Cr (Im-3m), dilute Pd solute by ML-r²SCAN -> heat of solution from its element 0.51 eV
amorphous silicon boron magnesium oxide (B/(Si+B+Mg) = 0.3, Mg/(Si+B+Mg) = 0.28) by ML-r2SCAN+rVV10 (remark: a learned potential made the glass) -> Young's modulus 66 GPa
Pm(H₂PO₂)₃ (#12) by ML-r2SCAN+rVV10 -> mean electron mass 1.61 electron masses
La₅Zn₂Ca₃ (#63) by ML-r²SCAN -> plasma frequency 1.72 eV
In₃AsP₂ (#9), Sb at the P position (Sb_P) by ML-r2SCAN+rVV10 with HSE06 band edges (remark: further charges may be stable) -> transition level above valence band (0/-1) 1.53 eV
amorphous bismuth tungsten tellurium oxide (W/(Bi+W+Te) = 0.28, Te/(Bi+W+Te) = 0.13) by ML-r2SCAN+rVV10 (remark: a learned potential made the glass) -> formation energy -1.69 eV/atom
Co(0001)/Ti-terminated Ti₂SnC(0001) (211 MAX structure) interface by ML-r2SCAN+rVV10 (remark: this method failed a lab check) -> work of separation 4.94 J/m²
Mg₄GeRh₅ (#166), (10-14) facet by ML-r²SCAN -> work function 4.01 eV
monolayer PtS2 on NiSi2(110) by ML-r2SCAN+rVV10 with HSE06 band edges (remark: this method failed a lab check) -> electron barrier 0.90 eV
amorphous Fe84B12Pb4 by ML-r²SCAN (remark: a learned potential made the glass; the modulus is about 15% above a fully relaxed glass's) -> Young's modulus 137 GPa
(Tb,Dy)Ox-inserted amorphous SiO₂/HfO₂ (inserted cations: 50% Tb, 50% Dy) by ML-r²SCAN (remark: a learned potential made the glass; this method failed a lab check; the HfO2 is largely crystalline) -> threshold shift -0.400 V
MgGe₂ (#33) by ML-r2SCAN+rVV10 -> mean lattice thermal conductivity with one isotope of each element at 300 K by the Boltzmann equation in r2SCAN 4.8 W/(m K)
Zn₃MoGe₂O₈ (#26) by ML-r2SCAN+U (remark: without LO-TO splitting) -> top optical phonon 807 cm⁻¹
ScInB (#164), B/In site exchange, charge: 0 by ML-r²SCAN -> energy to exchange two nearby atoms 3.33 eV
Sr₃HgPt₈Se₈O₄ (#2), (111) facet, from the bulk band edges by ML-r²SCAN -> ionization potential 5.08 eV
GaAsSe (#12), (001) facet by ML-r2SCAN+rVV10 -> surface energy 0.15 J/m²